Estimates, from a fitted model

For each compound: ML-estimated static dielectric constant; ML-estimated elastic modulus [GPa]; ML-estimated rigidity modulus [GPa]; ML-estimated enthalpy of formation [eV per atom]; ML-estimated total thermal conductivity [W/(m K)]
LiMg0.88Zn0.12PO4 is 7.2 141 59 -2.85 2.90
RbMn(NO2)3 is 6.2 39.3 15 -0.83 1.54
MgAgN is 17.4 138 54 -0.29 4.41
Ba3Dy2PbSeO10 is 26.0 143 57 -2.73 1.34
Zr0.95Te0.05O2 is 24.2 223 90 -3.69 5.1
Gd3BSe3O3 is 16.8 83 33 -2.70 1.82
Cs0.8Rb0.2PrNb2O7 is 68 128 50 -3.05 1.16
Cr2Se3O12 is 7.2 92 38 -1.20 5.1